{"compound": "Al4As4MgS", "space_group": "R3m", "method": "ML-DFT (r2SCAN)", "electron band mass [m₀]": 0.38}
{"compound": "BiF6Sr", "space_group": "C2/m", "method": "ML-r2SCAN+U", "electron band mass [m₀]": 1.69}
{"compound": "Al3BaLiN4", "space_group": "I4_1/a", "method": "ML-r2SCAN+rVV10", "electron band mass [m₀]": 0.86}
{"compound": "SeTeW", "space_group": "P-6m2", "method": "ML-r2SCAN+rVV10", "electron band mass [m₀]": 0.44}
{"compound": "Ag3As2H7O22Sc8", "space_group": "Pmn2_1", "method": "ML-DFT (r2SCAN)", "electron band mass [m₀]": 0.86}
{"compound": "O11Ti5Tl2", "space_group": "C2/m", "method": "ML-r2SCAN+U", "electron band mass [m₀]": 3.3}
{"compound": "Ag3HfIn3S8", "space_group": "P2_1/c", "method": "ML-DFT (r2SCAN)", "electron band mass [m₀]": 0.36}
{"compound": "CsNa2NbO4", "space_group": "I-42m", "method": "ML-DFT (r2SCAN)", "electron band mass [m₀]": 0.55}
{"compound": "Cl9CsMn3Rb2", "space_group": "R-3m", "method": "ML-r2SCAN+U+rVV10", "electron band mass [m₀]": 5.2}
{"compound": "C11H13GeO4", "space_group": "P-1", "method": "ML-r2SCAN+rVV10", "electron band mass [m₀]": 5.5}
{"compound": "NiSe5Y2Zn", "space_group": "Pm", "method": "ML-r2SCAN+rVV10", "electron band mass [m₀]": 1.38}
{"compound": "As4Bi6KMg3S15U", "space_group": "P-1", "method": "ML-DFT (r2SCAN)", "electron band mass [m₀]": 0.97}